Surrogate-model predictions

Task: estimate the ML-predicted HSE06 result for chlorine in place of one silicon atom next to a manganese interstitial in 4H-SiC.
Answer: binding energy when E_F lies at the conduction band's bottom 2.54 eV

Q: What does ML-HSE06 give for As occupying one N site with one Zn atom in place of a host Al atom as its nearest neighbour in w-AlN?
A: The binding energy (positive if they attract) (As_N(+3) + Zn_Al(0) → As_N–Zn_Al(+3)) is 2.44 eV.

Task: estimate the ML-predicted HSE06 result for interstitial Be and an interstitial Na atom side by side in cubic CaF2.
Answer: complex binding energy with E_F at mid-gap -0.75 eV

Q: What does surrogate HSE06 give for Sc on Si's site next to Zn on Hf's site in hafnon, HfSiO4?
A: The binding energy (attraction positive) for Sc_Si(-1) + Zn_Hf(-1) → Sc_Si–Zn_Hf(-2) is 0.42 eV.